# A fitted model's guesses for possibly hypothetical materials (not calculations)

When a neutral Ga vacancy in NiGa [P4/mmm] (Ga-rich) is calculated with ML-DFT (r2SCAN), the defect formation energy is 0.79 eV.

We ran ML-DFT (r2SCAN) on Y₂Rh₇P₄ [Pmn2₁] and found that its bulk modulus is 192 GPa.

When TiAg₆ [P6₃/mmc] is calculated with ML-DFT (r2SCAN), the bulk modulus is 108 GPa.

We ran ML-r2SCAN, from the Fermi surface on Y₃Ge₂S [Immm] and found that its mean plasma frequency is 3.45 eV.

When the η-diiron carbide (120) surface is calculated with ML-DFT (PBEsol), the work function is 4.75 eV.

We ran ML-DFT (r2SCAN) on RbCoMn₂O₆ [P3̄1m] and found that its static permittivity is 9.4.

When Cs₉Na₆Cr₁₀H₅O₄₀ [P1̄] is calculated with ML-DFT (r2SCAN), the electronic permittivity is 2.73.

When the (530) surface of YTi4N6 [Cmcm] is calculated with ML-DFT (r2SCAN), the surface energy is 1.69 J/m2.